# Estimates from a network trained on simulations for possibly hypothetical materials (not calculations)

We ran ML-r²SCAN on a neutral Mg vacancy in Mg4Ga7SiSbAs7 (P1) (Mg-rich) and found that its E_f is 2.37 eV.

When AlAs0.5Sb0.5/AlAs0.125Sb0.875 on Al0.125Ga0.875Sb(001) is calculated with ML-HSE06 with spin–orbit coupling (remark: this method failed a lab check), the conduction band lineup (AlAs0.125Sb0.875 measured from AlAs0.5Sb0.5) is 0.32 eV.